{"compound": "tetragonal As2O9Se2", "space_group": "P41212", "method": "ML-DFT-r2SCAN", "hole mass (along c) [m_e]": 4.6}